{"compound": "AlAs0.0625Sb0.9375/In0.9375Al0.0625As0.5P0.5 on InAs(001)", "method": "ML-HSE06 + SOC", "remark": "this method failed a lab check", "valence band offset of AlAs0.0625Sb0.9375 with respect to In0.9375Al0.0625As0.5P0.5 [eV]": 0.3}